Machine-learning estimates, not calculations

| Formula | Functional | Remark | Work of separation [J m-2] |
|---|---|---|---|
| CuS2(110)/Ru5Si3(110) | ML-estimated r2SCAN+rVV10 | - | 2.89 |
| P-3m1 TiSe2(0001) on Fm-3m Cs2SnCl6(111) | ML-estimated r2SCAN+rVV10 | this method failed a lab check: work of separation | 0.26 |
| Pt2Ge3(100)/AlB2(0001) | ML-estimated r2SCAN+rVV10 | - | 3.02 |
| tetragonal ZrO2(101)/Rb2PtS2(011) | ML-estimated r2SCAN+rVV10 | - | 0.58 |
| Fd-3m YNi2(110) on I41md NbAs(001) | ML-estimated r2SCAN+rVV10 | - | 4.32 |
| HfMo2(110)/Pd3S(001) | ML-estimated r2SCAN+rVV10 | - | 4.72 |
| Ni3N(10-11)/β-MoTe2(001) | ML-estimated r2SCAN+rVV10 | - | 1.84 |
| B13C2(0001)/ScPd3(111) | ML-estimated r2SCAN+rVV10 | - | 4.17 |
| fluorite-structured SrF2(111)/Cu3Au(111) interface | ML-estimated r2SCAN+rVV10 | this method failed a lab check: a work of adhesion's change between two substrates | 0.48 |
| Ti3SiC2(0001)/Y5Ge3(10-10) | ML-estimated r2SCAN+rVV10 | - | 3.16 |
| La2BiO2(103)/PrMg(110) | ML-estimated r2SCAN+rVV10 | - | 1.43 |
| Fd-3m Bi2Ru2O7(111) on R-3m Ge4As2Te7(0001) | ML-estimated r2SCAN+rVV10 | this method failed a lab check: work of separation | 0.57 |
| HfMo2(110)/Bi2Ir2O7(110) | ML-estimated r2SCAN+rVV10 | - | 4.9 |
| Pm-3n Nb3Ge(110) on C2/m TaSb2(001) | ML-estimated r2SCAN+rVV10 | - | 3.48 |
| Li(110)/hexagonal ZnS(10-10) | ML-estimated r2SCAN+rVV10 | this method failed a lab check: work of separation | 1.32 |
| Mo2C(010)/KrF2(101) | ML-estimated r2SCAN+rVV10 | this method failed a lab check: work of separation | 5.24 |
| YCuS2(001)/SnSe2(0001) | ML-estimated r2SCAN+rVV10 | - | 0.32 |
| WS2(0001)/NdScO3(100) | ML-estimated r2SCAN+rVV10 | - | 0.49 |
| ScSb(100)/BaTiF6(11-20) | ML-estimated r2SCAN+rVV10 | this method failed a lab check: work of separation | 0.38 |
| CoAl(110)/ZrNi3(10-10) | ML-estimated r2SCAN+rVV10 | - | 4.13 |
| Cr(100)/Ni3P(100) | ML-estimated r2SCAN+rVV10 | - | 3.86 |
| AlTaO4(010)/AgInO2(11-20) | ML-estimated r2SCAN+rVV10 | - | 1.11 |
| MoP(10-10)/TiO2(100) [P4_2/mnm] | ML-estimated r2SCAN+rVV10 | this method failed a lab check: work of separation | 0.69 |
| Pnnm InS(010) on P-3m1 Ag2BaS2(10-11) | ML-estimated r2SCAN+rVV10 | - | 0.63 |